Calculated results with some random noise added

4H-silicon carbide, As_Si–N_i pair by approximate HSE06 -> transition level above valence band (+2/+1) -0.07 eV
beta-gallium oxide, S_O–Ga_i pair by approximate HSE06 (remark: S_O–Ga_i(+5) may not be converged) -> binding energy (positive if they attract) (S_O(+2) + Ga_i(+3) → S_O–Ga_i(+5)) -1.02 eV
ferroelectric orthorhombic hafnium oxide, C_O–Ta_Hf pair by approximate HSE06 -> transition level above valence band (+3/-1) 2.39 eV
corundum (alumina), La_Al–Ti_Al pair by approximate HSE06 -> binding energy (positive if they attract) (La_Al(0) + Ti_Al(+1) → La_Al–Ti_Al(+1)) 0.33 eV
α-quartz silica (P3_221, trigonal), Al_Si–H_i pair by approximate HSE06 -> transition level above valence band (+1/0) 0.02 eV
monoclinic zirconia (P2_1/c, monoclinic), Sc_Zr–Si_Zr pair by approximate HSE06 (remark: some electrons of Sc_Zr–Si_Zr(-2) may be the host's own; some electrons of Sc_Zr–Si_Zr(-3) may be the host's own) -> transition level below conduction band (-2/-3) -0.13 eV
aluminum nitride, Ge_Al–Si_Al pair by approximate HSE06 -> binding energy (positive if they attract) (Ge_Al(-1) + Si_Al(+1) → Ge_Al–Si_Al(0)) 0.53 eV
magnesium oxide, Ti_Mg–H_i pair by approximate HSE06 -> binding energy (positive if they attract) (Fermi level at the valence band's top) -0.78 eV